hexagonal CeZn$_{15}$ (space group P$\bar{6}$m2)
functional: ML-DFT (r2SCAN)
modulus of rigidity: 46 GPa

triclinic Bi$_3$InBr$_4$O$_{16}$ (space group P1)
functional: ML-DFT (r2SCAN)
predicted band-gap energy: 3.8 eV

cubic NiCo$_2$O$_4$ (nickel cobaltite) (space group Fd$\bar{3}$m)
functional: ML-r²SCAN+U
effective mass of holes: 4 mₑ

amorphous Ge13As45Te42
functional: ML-r²SCAN+rVV10
remark: a learned potential made the glass
formation energy: 0.1 eV atom⁻¹

tetragonal Li$_4$ZrAlInGa (space group P$\bar{4}$m2)
functional: ML-DFT (r2SCAN)
ρ(300 K): 18 μΩ cm

tetragonal La$_5$Fe$_2$Au (space group I4/mcm)
functional: ML-DFT (r2SCAN)
formation energy: -0.1 eV atom⁻¹

cubic CuV$_4$Se$_8$ (space group F$\bar{4}$3m)
functional: ML-DFT (r2SCAN)
formation energy: -0.8 eV atom⁻¹

monoclinic CH$_5$O$_3$P(10$\bar{1}$) (space group P2$_1$/c), from the bulk band edges
functional: ML-hybrid DFT (HSE06)
IP: 8.2 eV

Nb3In on Ga2AsSb(001)
functional: ML-DFT (r2SCAN)
γ$_{int}$: 0.4 J/m²

rhombohedral Ca$_2$HgCdS$_4$(10$\bar{1}$4) (space group R$\bar{3}$m)
functional: ML-r²SCAN+rVV10
surface energy per unit area: 0.5 J/m²

hexagonal V$_3$ZnC$_2$(10$\bar{1}$0) (space group P6$_3$/mmc)
functional: ML-DFT (r2SCAN)
vacuum work function: 4.2 eV

orthorhombic PtIr$_4$ (space group Pnma), platinum vacancy (V$_{\mathrm{Pt}}$) diffusion, path: the easiest
functional: ML-HSE06 on a learned potential's paths
migration energy: 2.1 eV

amorphous Ba19In17Ge6Te58
functional: ML-r²SCAN+rVV10
remark: a learned potential made the glass
formation energy: -0.7 eV atom⁻¹

2L-NaOH
functional: ML-r²SCAN+rVV10
remark: this method failed a lab check
ideal work of separation: 0.38 J/m²

orthorhombic SiAs$_2$ (silicon diarsenide) (space group Pbam), Pb$_{\mathrm{As}}$
functional: ML-r²SCAN+rVV10 with HSE06 band edges
remark: further charges may be stable
(−/0) thermodynamic transition level above the valence band edge: 0.4 eV

trigonal Cs$_3$InGa$_4$S$_8$ (space group P$\bar{3}$m1)
functional: ML-hybrid DFT (HSE06)
predicted band-gap energy: 2.5 eV

trigonal ScWTeO$_6$ (space group P$\bar{3}$1c)
functional: ML-r²SCAN+U
remark: without LO-TO splitting
top zone-centre optical mode: 750 cm^-1

Pm-3m HfRu(111) on Pnma CaTiO3(010)
functional: ML-r²SCAN+rVV10 with HSE06 band edges
remark: this method failed a lab check
n-type Schottky barrier: 0.3 eV

monoclinic BiAsSbO$_6$ (space group C2/c)
functional: ML-r²SCAN+U
remark: without LO-TO splitting
top zone-centre optical mode: 690 cm^-1

monoclinic C$_{12}$H$_{12}$O$_4$ (space group P2$_1$)
functional: ML-DFT (r2SCAN)
average linear thermal expansion coefficient at 300 K: 22 ×10⁻⁶ K⁻¹

amorphous C57B43 oxynitride with 48% N
functional: ML-DFT (r2SCAN)
remark: a learned potential made the glass
static dielectric constant: 5.9

AlN(10$\bar{1}$0) on CaZn$_2$As$_2$(0001)
functional: ML-r²SCAN+rVV10
remark: this method failed a lab check
work of separation W$_{sep}$: 1.3 J/m²

non-crystalline La-Si-Zn-Ta-O (cation ratio La:Si:Zn:Ta = 48:35:13:4)
functional: an ML model of a learned potential
density (d): 5.0 g/cm^3

amorphous ErTaO4 on GaN
functional: ML-r²SCAN with hybrid band edges
remark: a learned potential made the glass; this method failed a lab check; 4f levels left out
ΔE$_c$ (ErTaO$_4$ relative to GaN): 1.6 eV